Estimates for ideal, clean interfaces

compound  functional  remark  ideal work of separation [J m-2]
C2/m CoGe(100) on P63/mmc Ru(0001)  surrogate r2SCAN+rVV10  -  3.9
RuS2(100) [Pa-3] with a ZrRu(111) [Pm-3m] overlayer  surrogate r2SCAN+rVV10  this method failed a lab check: work of separation  2.9
P-3m1 Co2AlSi2(0001) on P63/mmc NiAs(10-11)  surrogate r2SCAN+rVV10  -  2.5
P-3m1 La2O3(0001) on R3m BaTiO3(11-20)  surrogate r2SCAN+rVV10  -  1.4
LiCl(100) [Fm-3m] with a PdHg(101) [P4/mmm] overlayer  surrogate r2SCAN+rVV10  this method failed a lab check: work of separation  0.4
WS2(0001) [P63/mmc] with a GdSb(100) [Fm-3m] overlayer  surrogate r2SCAN+rVV10  this method failed a lab check: work of separation  0.9
MgSe2(110) [Pa-3] with a ZnSe2(110) [Pa-3] overlayer  surrogate r2SCAN+rVV10  -  1.4
CuI(110) [F-43m] with a Xe(110) [Fm-3m] overlayer  surrogate r2SCAN+rVV10  -  0.2
TeO2(100) [P41212] with an InBO3(10-14) [R-3c] overlayer  surrogate r2SCAN+rVV10  -  0.8
Sr2TiO4(110) [I4/mmm] with a RhTe(10-10) [P63/mmc] overlayer  surrogate r2SCAN+rVV10  this method failed a lab check: work of separation  0.4
Cu(100) [Fm-3m] with a HoTl(110) [Pm-3m] overlayer  surrogate r2SCAN+rVV10  -  2.7
TbAs(100) [Fm-3m] with a LaZn(110) [Pm-3m] overlayer  surrogate r2SCAN+rVV10  -  1.7